Approximate values: calculated results with some random noise added.

Note that the approximate r2SCAN with HSE06 band edges n-type Schottky barrier height for α-Ga2O3(11-20) covered by Fe3Ga (remark: this method failed its lab check) is about 0.9 eV.
Going by approximate r2SCAN with HSE06 band edges, the n-type Schottky barrier height for CuS on Ge(111) (remark: this method failed its lab check) should be about 0.94 eV.
For 1L-WS2 in contact with Y(0001) (remark: this method failed a lab check: a barrier's change between two contacts, against spectra), the approximate r2SCAN+rVV10 with HSE06 band edges n-type Schottky barrier height is 0.78 eV.
In this work, the n-type Schottky barrier height for Ca on O-terminated diamond(111) (remark: this method failed its lab check) at the approximate r2SCAN with HSE06 band edges level is 4.0 eV.
The n-type Schottky barrier height that approximate r2SCAN+rVV10 with HSE06 band edges assigns to a pyrite CoS2(100)/tetragonal Sr2ZnN2(001) stack (remark: this method failed a lab check: a barrier's change between two metals on one substrate) is about 0.7 eV.
For Si(001) covered by TiNi3 (remark: this method failed its lab check), we find the approximate r2SCAN with HSE06 band edges n-type Schottky barrier height to be 0.4 eV.
Estimated n-type Schottky barrier height for diamond(110) covered by RhPb (remark: this method failed its lab check) (approximate r2SCAN with HSE06 band edges): about 4.34 eV.
Property: n-type Schottky barrier height; system: a cubic LuRh2(110)/monoclinic HfSe3(001) stack (remark: this method failed a lab check: a barrier's change between two metals on one substrate); approximate r2SCAN+rVV10 with HSE06 band edges value: about -0.51 eV.
Q: What is the approximate r2SCAN with HSE06 band edges n-type Schottky barrier height for 4H-SiC(0001) covered by Ta2Ni (remark: this method failed its lab check)? A: about 1.4 eV.
System: Pm-3n Nb3Pt(110) on F-43m CdSe(110) (remark: this method failed a lab check: a barrier's change between two metals on one substrate); functional: approximate r2SCAN+rVV10 with HSE06 band edges; n-type Schottky barrier height: -0.27 eV.
With the approximate r2SCAN with HSE06 band edges functional, the n-type Schottky barrier height for Si(111) covered by V4As3 (remark: this method failed its lab check) works out to 0.3 eV.
